Estimates for ideal, clean interfaces

estimated r2SCAN+rVV10 run on Sb2Te(0001) on AgGaTe2(110) (remark: this method failed a lab check: work of separation) finished: separation work = 0.2 J/m^2
estimated r2SCAN+rVV10 run on ζ-Fe2N-type W2C(111) with an Ir(001) overlayer (remark: this method has passed no lab check, and failed one on pairs that react) finished: ideal work of separation (W_sep) = 4.8 J/m^2